Estimates, from a fitted model

# ML-estimated Debye temperature θ_D [K]; ML-estimated total thermal conductivity [W/m·K]; ML-estimated formation enthalpy [eV/atom]; ML-estimated bulk modulus B [gigapascals]; ML-estimated highest phonon frequency [meV]
Co$_{1.7}$Fe$_{0.3}$CrGa is 400, 6.9, -0.17, 190, 34.1
Nb5S4Nd4 is 270, 10.9, -1.22, 110, 40.8
Pm$_{2}$W$_{2}$O$_{7}$ is 420, 3.57, -2.88, 170, 87.5
Nb$_{0.8}$Mo$_{0.2}$ is 290, 50, -0.06, 190, 28.7
W5PB2 is 410, 22.5, -0.27, 330, 74.7
GaFeNi$_{2}$ is 320, 41.7, -0.26, 160, 30.3
Nb$_{2}$Ge$_{0.95}$As$_{0.05}$C is 450, 25.6, -0.60, 210, 77.2
Ba$_{5}$MnCo$_{2}$F$_{11}$ is 270, 1.39, -3.40, 59, 57.0
Ni$_{0.95}$Ir$_{0.05}$ is 450, 88, 0.00, 200, 36.6
MnSi4Os3 is 390, 11.3, -0.40, 230, 58.3
Ba$_{2}$Cu$_{6}$Ge$_{4}$Pb$_{3}$Se$_{16}$ is 210, 0.497, -0.61, 42, 33.0
Y$_{2}$Ga$_{6}$Si$_{4}$Pt is 340, 18.7, -0.53, 90, 45.0
Sm$_{4}$ZrP$_{2}$ is 240, 3.13, -1.02, 69, 34.1
CaCo$_{1.69}$Ru$_{0.15}$As$_{2}$ is 270, 11.1, -0.64, 68, 36.0
YSiAgO$_{4}$ is 410, 2.14, -2.83, 120, 118
SrIn$_{2}$Ag is 210, 26.3, -0.38, 46, 19.3
Ni2TaN3 is 460, 9.7, -0.48, 220, 90.4
PPtO$_{4}$ is 330, 10.6, -1.60, 69, 136
Al$_{0.75}$In$_{0.25}$Sb is 270, 9.2, -0.22, 54, 40.2
I4/mmm La0.96Bi0.04Be1.9As2 is 350, 4.86, -0.83, 78, 65.8
K2PtO2 is 290, 2.95, -1.27, 68, 66.2
Ba$_{5}$Ga$_{4}$Bi$_{5}$ is 150, 1.02, -0.76, 34, 22.5
BaNi$_{2}$Sb$_{2}$ is 210, 15.3, -0.61, 56, 25.6
KBi is 130, 4.20, -0.44, 17, 16.4